Estimated by a model fitted to DFT

Within ML-HSE06, the first-neighbour pair formed by the Na-on-In substitution and a single Al atom replacing In in bixbyite In2O3 (remark: shallow levels aren't counted) is found to have a -1/-2 ionization level above the VBM of 1.39 eV. Within ML-predicted HSE06, a complex of N at an interstitial site and La occupying one Al site at nearest-neighbour separation in wurtzite AlN is found to have a stabilization energy of the pair in La_Al(0) + N_i(+2) → La_Al–N_i(+2) of 0.41 eV. Within estimated HSE06, S on O's site next to Zn on Al's site in alpha-Al2O3 is found to have a complex binding energy with E_F at the conduction band's bottom of 0.35 eV. Within ML-estimated r2SCAN, mobile interstitial Ti in charge state +4 in GaN (wurtzite) is found to have a migration barrier of 1.68 eV. Sc substituting for Ga paired with Ag occupying one Ga site at nearest-neighbour distance in zinc-blende GaAs was studied in estimated HSE06 (remark: shallow levels aren't counted), where its (-1/-2) level measured from the valence band maximum equals 0.58 eV. The Si_Zr substitutional defect directly beside an interstitial Cu atom in m-ZrO2 was studied in estimated HSE06, where its charge-conserving binding energy for Si_Zr(0) + Cu_i(-1) → Si_Zr–Cu_i(-1) equals 1.6 eV. Lu_Ni with a neighbouring V_Ni in Ni (fcc) was studied in ML-predicted r2SCAN, where its kinetic barrier to long-range diffusion equals 1.53 eV. A complex of an extra C atom between lattice sites and the Ca-on-Si substitution at nearest-neighbour separation in alpha-quartz SiO2 (P3221) was studied in surrogate HSE06, where its stabilization energy of the pair in Ca_Si(-2) + C_i(-2) → Ca_Si–C_i(-4) equals -1.67 eV. Ti on the Si site beside a Nb_Hf substitution in hafnon, HfSiO4 was studied in estimated HSE06, where its binding energy (positive if they attract) (Nb_Hf(-1) + Ti_Si(-2) → Nb_Hf–Ti_Si(-3)) equals 0.07 eV. A nearest-neighbor pair of a Ge_i interstitial and B in place of one Ge atom in germanium was studied in ML-HSE06, where its pair binding energy for a Fermi level at the conduction band's bottom equals 0.63 eV. Within ML-HSE06, Mg occupying one Si site as a nearest neighbour of Na at an interstitial site in 4H-SiC is found to have a binding energy for Mg_Si(-2) + Na_i(+1) → Mg_Si–Na_i(-1) of 1.38 eV. Within surrogate HSE06, the nearest-neighbour pair of Si at a site normally held by Hf and a single I atom replacing O in monoclinic HfO2 is found to have an energy gain upon I_O(+3) + Si_Hf(0) → I_O–Si_Hf(+3) of 2.36 eV. Within ML-HSE06, Ag on Be's site next to Li on Be's site in wurtzite BeO (remark: shallow levels aren't counted) is found to have a location of ε(+1/0) above the valence band edge of 0.58 eV. The interstitial S atom carrying total charge 0 in rhombohedral LaAlO3 was studied in ML-predicted r2SCAN, where its energy barrier for diffusion (excluding formation) equals 1.24 eV. The nearest-neighbour pair of the Si-on-Se substitution and one N atom in place of a host Se atom in zinc-blende ZnSe was studied in ML-HSE06 (remark: shallow levels aren't counted), where its thermodynamic -2/-3 level above the valence band equals 1.89 eV. Within ML-HSE06, a complex of Zn replacing a Si atom and a N atom at an interstitial site in diamond cubic Si (Fd-3m) (remark: shallow levels aren't counted) is found to have an energy of the 0/-1 transition above the valence band top of 0.48 eV.